formula  symmetry  case  method  change in total magnetic moment [μ_B]
Fr3In3H7Ru2  P-3m1  neutral Ru vacancy defect, in the ruthenium-rich limit  ML-r2SCAN  0.01
Cu15Pd2Y2  R-3m  neutral Pd vacancy defect, in the palladium-rich limit  ML-r2SCAN  0.00